{"compound": "La₂Y₃Al₅V₃Sn", "space_group": "#87", "method": "ML-r2SCAN", "D(EF) with spin-orbit interaction [per eV per atom]": 0.516}